Machine-learning estimates, not calculations

Pm-3m ZrRh3(111) on P6/mmm LaZn5(0001)
functional: ML-r2SCAN+rVV10
separation work: 3.88 J m-2

Fm-3m Al(100) on Pm-3m NdHg(110)
functional: ML-r2SCAN+rVV10
separation work: 1.92 J m-2

RbMnF3(100) [Pm-3m]/CaCd2P2(10-11) [P-3m1] stack
functional: ML-r2SCAN+rVV10
separation work: 0.78 J m-2

ScPd3(100) [Pm-3m]/CoSn2(110) [I4/mcm] stack
functional: ML-r2SCAN+rVV10
separation work: 2.6 J m-2

Ir2P(100) [Fm-3m]/Cr5B3(001) [I4/mcm] stack
functional: ML-r2SCAN+rVV10
separation work: 6.76 J m-2

Ru(10-10) [P63/mmc]/SeO2(100) [P42/mbc] stack
functional: ML-r2SCAN+rVV10
remark: this method failed a lab check: work of separation
separation work: 1.53 J m-2

I4/mcm CuAl2(101) on P63/mmc Sr(0001)
functional: ML-r2SCAN+rVV10
separation work: 1.77 J m-2

Cmcm TaB(001) on Cmcm CaSO4(001)
functional: ML-r2SCAN+rVV10
remark: this method failed a lab check: work of separation
separation work: 0.84 J m-2

BaF2(110) [Fm-3m]/Rb2S(110) [Fm-3m] stack
functional: ML-r2SCAN+rVV10
separation work: 0.43 J m-2

Cu2GeTe3(101) [Imm2]/Nb(110) [Im-3m] stack
functional: ML-r2SCAN+rVV10
separation work: 2.72 J m-2

Ti3InN(100) [Pm-3m]/Cu3Sn(021) [Pmmn] stack
functional: ML-r2SCAN+rVV10
separation work: 2.53 J m-2

P63/mmc Sr(10-11) on C2/m TaAs2(20-1)
functional: ML-r2SCAN+rVV10
separation work: 2.24 J m-2

RuP2(010) [Pnnm]/YN(100) [Fm-3m] stack
functional: ML-r2SCAN+rVV10
separation work: 1.05 J m-2

MgAu(111) [Pm-3m]/ZrO2(111) [Fm-3m] stack
functional: ML-r2SCAN+rVV10
remark: this method failed a lab check: work of separation
separation work: 1 J m-2

TaB(001) [Cmcm]/HfC(100) [Fm-3m] stack
functional: ML-r2SCAN+rVV10
separation work: 3.01 J m-2

B(10-11) [R-3m]/CaSnF6(01-12) [R-3] stack
functional: ML-r2SCAN+rVV10
separation work: 1.7 J m-2